Values estimated by a neural network for known or invented materials

ML-HSE06 with spin–orbit coupling gives Zn0.625Cd0.375Se/Zn0.25Cd0.1875Mg0.5625S0.375Se0.625 on GaAs(001) (remark: this method failed a lab check) a conduction band discontinuity ΔE_c (positive if higher in Zn0.25Cd0.1875Mg0.5625S0.375Se0.625) of 0.42 eV.
ML-r2SCAN+rVV10 predicts that Cs4Y3NpS8 [No. 166] has a m_e* of 0.48 m_e.